These notes report only estimates from a machine-learned model of what the named methods would give, not calculations or measurements. Some random noise has been added.

For a single Sb atom replacing Se and a single Mo adatom side by side in monolayer MoSe2 (remark: all defects neutral), estimated HSE06 gives the pairwise binding energy as 0.9 eV.
The pairwise binding energy obtained with estimated HSE06 for the C-on-Ge substitution with substitutional Zr on the Ge site as its nearest neighbour in SiGe, ordered as zinc blende (the real alloy is random) (remark: all defects neutral) is about 0.8 eV.
The table lists the estimated HSE06 binding energy for silicon containing Zr at a site normally held by Si and a substitutional Al atom as nearest neighbours (remark: all defects neutral) as 0.6 eV.
The estimated r2SCAN prediction for the bulk-to-interface segregation energy of Sb at a site normally held by Si at the TaC/Si(001) interface (remark: an idealized interface) is -0.6 eV.
Estimated interfacial work of separation for the In(101)/TiO2-ended cubic perovskite-type SrTiO3(001) interface after the addition of S at a dose of 1.1e15 cm^-2 (remark: not checked against measurements) (estimated r2SCAN): about 0.5 J/m2.
If estimated HSE06 is used for germanium containing one Ni atom in an interstitial position attached to a monovacancy with two Be substituted in its first shell, the resulting neutral-interstitial binding energy is 2.3 eV.
We report the estimated HSE06 defect-defect binding energy for an interstitial F atom adjacent to a single Mo interstitial in tetragonal SrTiO3 (remark: all defects neutral) as 3.5 eV.
We consider an overlayer of Ni(111) on Ta-ended ε-TaN-type TaN(0001) with 8.6e14 atoms/cm² of F at the buried interface (remark: not checked against measurements), for which the estimated r2SCAN work of separation (relaxed, with the impurity staying on whichever surface gives the lower energy) is 0.4 J/m2.
Result for substitutional Se on the Si site at the interface of Hf2Cu on SiGe(110) (remark: an idealized interface), estimated r2SCAN level, segregation energy (best interface site versus semiconductor bulk, negative values favour pile-up): -1.85 eV.
For the Ag(001)/Al-ended 211 MAX-type Ti2AlN(0001) junction incorporating 3.3e14 S atoms per square centimetre (remark: this method has passed no lab check, and failed one on pairs that react), estimated r2SCAN+rVV10 gives the work of separation (relaxed, with the impurity staying on whichever surface gives the lower energy) as 1.2 J/m².
The pairing energy (isolated neutral defects minus neutral pair, positive if bound) for one Fe atom in an interstitial position adjacent to a single Ni interstitial in silicon, according to estimated HSE06, is 0.94 eV.
Next is an interstitial Mn atom added to the vacancy-dopant cluster SeV in germanium, where estimated HSE06 puts the capture energy (drop in energy on adding one neutral interstitial to the neutral cluster) at 3.3 eV.
Estimated HSE06 predicts the association energy (energy released on pairing, with all species neutral) for C (Fd-3m) containing Zn occupying one C site and one Cu atom in place of a host C atom as nearest neighbours to be about 1.70 eV.
Estimated HSE06 pair binding strength (energy by which the neutral pair lies below its separate neutral constituents) for a defect pair in zinc-blende GaSb with the As_Ga substitutional defect next to Zr at an interstitial site: 1.18 eV.
In the estimated HSE06 description of a pair of adjacent defects in In0.5Ga0.5As, with In and Ga in alternate (001) planes (the real alloy is mostly random) comprising an interstitial vanadium atom and an extra Co atom between lattice sites (remark: all defects neutral), the defect-pair binding energy is 1.6 eV.
